Estimated by a model fitted to DFT

surrogate r2SCAN+rVV10 predicts that Nb(110) (Im3̄m) on a Ta₅Ge₃(110) (I4/mcm) substrate has a work of separation of 4.39 J/m².

surrogate r2SCAN+rVV10 gives P63/mmc TaS2(0001) on P-3c1 Mg4Nb2O9(0001) (remark: this method failed a lab check: work of separation) a work of separation of 0.64 J/m².